Estimates for ideal, clean interfaces

At the ML-r2SCAN+rVV10 level, NbB(001) (Cmcm) on MgF₂(110) (P4₂/mnm) (remark: this method failed a lab check: work of separation) shows a work of separation of 0.76 J/m².